ML-r²SCAN+rVV10 gives the (01-12) ZrNbP2 surface (R-3m) a work function Φ of 4.34 eV. ML-r²SCAN with HSE06 band edges predicts that ZnO(0001) contacted by Ni3Sn4 (remark: this method failed a lab check) has a Schottky barrier to the conduction band of -0.07 eV. ML-r²SCAN+rVV10 with HSE06 band edges predicts that rhombohedral InSe(0001)/trigonal SiO2(01-11) has a valence band offset of the film with respect to the substrate of 3.70 eV. ML-r²SCAN+rVV10 gives BaSrTeS5 (P-4m2) (remark: without LO-TO splitting) a maximum zone-center phonon frequency (no LO-TO splitting) of 407 cm-1.